ScPd5Ag2 in C2/m / ML-r2SCAN meta-GGA / intraband plasma frequency 4.04 eV
orthorhombic Cs₂WSe₄ in Pnma, No. 62, at T = 300 K / ML-r²SCAN+rVV10 / monoisotopic lattice thermal conductivity 0.36 W/m·K
cubic Fe₂AlCu in Pm3̄m, No. 221 / ML-r2SCAN meta-GGA / intraband plasma frequency 6.13 eV
triclinic Ag₂NbO₂(AsO₄) in P1̄, No. 2, (001)-oriented surface, from the bulk band edges / ML-r2SCAN meta-GGA / ionization energy 6.51 eV
trigonal LaScPd₂Si₂ in P3̄m1, No. 164 / ML-r2SCAN meta-GGA / formation energy from the elements -1.00 eV atom⁻¹
monoclinic Zr₆P₂S in C2/m, No. 12 / ML-HSE06 hybrid DFT / estimated energy band gap 0.00 eV
orthorhombic LaMgSi₂O₇ in C222₁, No. 20 / ML-r²SCAN+U and HSE06 / static dielectric constant κ 9.8
ZrN(100)/ZnTe(110) interface / ML-r²SCAN+rVV10 with HSE06 band edges (remark: this method failed a lab check) / n-type Schottky barrier 1.00 eV
tetragonal Zr₂BeB₃ in I4̄, No. 82 / ML-r2SCAN meta-GGA / formation energy from the elements -0.79 eV atom⁻¹
HgS/In₀.₅Ga₀.₅As₀.₂₅Sb₀.₇₅ heterojunction, pseudomorphic on GaSb(110) / ML-HSE06 with spin–orbit coupling (remark: this method failed a lab check) / ΔEv (first layer relative to the second layer) -1.03 eV
Rb₂SnCl₆(110)/SrMg₂Bi₂(0001) junction / ML-r²SCAN+rVV10 with HSE06 band edges / ΔEv (film relative to the substrate) -3.93 eV
Sn(100)/LiF(110) / ML-r²SCAN+rVV10 (remark: this method failed a lab check) / reversible work per unit area to separate the interface into two free surfaces 0.34 J/m²
melt-quenched amorphous W₀.₂₈Si₀.₇₂ (2.591 g/cc) / ML-r²SCAN+rVV10 (remark: a learned potential made the glass) / Young's modulus of elasticity 178 GPa
orthorhombic CaGa₂SiN₄ in Pmn2₁, No. 31 / ML-HSE06 with spin-orbit coupling where it matters, over all directions / me* 0.30 m_0
Mg2PI in Pna21 / ML-r2SCAN meta-GGA / formation energy from the elements -0.89 eV atom⁻¹
monolayer MoS2 on Ta2Se / ML-r²SCAN+rVV10 with HSE06 band edges (remark: this method failed a lab check) / n-type Schottky barrier 0.15 eV
ReCuGe in I4/mmm / ML-PBEsol with spin–orbit coupling / electrical resistivity at 300 K 27.3 μΩ cm
double-layer Pt₃S₄ / ML-r²SCAN+rVV10 (remark: this method failed a lab check) / energy per unit area required to separate the layers 0.490 J/m²
body-centered cubic molybdenum, nickel dissolved at low concentration / ML-r2SCAN meta-GGA / solution energy relative to the elemental solute 0.87 eV
tetragonal Ba₃V₆Ir₄O₂₆ in P4̄m2, No. 115 / ML-r²SCAN+U / mean linear CTE at room temperature 5.4 ppm/K
amorphous Ga0.8Ta0.2O1.7 on GaN / ML-r²SCAN with hybrid band edges (remark: a learned potential made the glass; this method failed a lab check) / conduction band offset (barrier for electrons) 0.98 eV
Ba₀.₅Sr₀.₅Zr₀.₅Hf₀.₅O₃/Ba₀.₅Pb₀.₅Hf₀.₂₅Ti₀.₇₅O₃ heterojunction, pseudomorphic on SrTiO₃(001) / an ML model of a dielectric-dependent hybrid with spin–orbit coupling (remark: this method failed a lab check) / ΔEc (second layer relative to the first layer) -1.91 eV
melt-quenched amorphous Ga₀.₂₆Ge₀.₀₅Te₀.₆₉ / ML-r2SCAN meta-GGA (remark: a learned potential made the glass) / static dielectric constant ε0 21.3
triclinic Li₁₀H₉IO₃ in P1̄, No. 2 / ML-r²SCAN+rVV10 / bulk elastic modulus 22.5 GPa
trigonal Sr₁₀SiSb₆ in P3̄1m, No. 162, (101̄0)-oriented surface / ML-r2SCAN meta-GGA / WF 3.28 eV
TiB on CdSe(101̄0) / ML-r2SCAN meta-GGA / interface energy 0.82 J/m²
Y on AlGaAs₂(110) / ML-r2SCAN meta-GGA / interface energy -2.97 J/m²
melt-quenched amorphous W₀.₅₆Al₀.₃₃Mg₀.₁₁O₂.₂₉ / ML-r2SCAN meta-GGA (remark: a learned potential made the glass) / static dielectric constant ε0 8.3
orthorhombic KTlBiF₆ in C222, No. 21 / ML-HSE06 hybrid DFT / estimated energy band gap 3.12 eV
La in P63/mmc, dilute Zr solute / ML-r2SCAN meta-GGA / solution energy relative to the elemental solute 0.65 eV
tetragonal TlAg₁₆Al₇Y₈O₃₂ in I4̄, No. 82 / ML-HSE06 hybrid DFT / estimated energy band gap 1.95 eV
V2CrIrN in P4/mmm / ML-r2SCAN meta-GGA / shear modulus of elasticity 142 GPa